# Learned estimates of DFT results for real and hypothetical materials (not first-principles results)

With an ML model of the study of adsorption in HSE06 (starting from r2SCAN+rVV10's structures), we obtain for a (10$\bar{1}$)-oriented MgHfO$_3$ surface in P$\bar{1}$, triclinic an adsorption energy E$_{ads}$ of CO calculated with the HSE06 hybrid functional of -0.31 eV.
With an ML model of the study of adsorption in HSE06 (starting from r2SCAN's structures), we obtain for the (110) surface of ScPd2In in Fm-3m a HSE06 ΔE$_{ads}$(S) of -2.07 eV.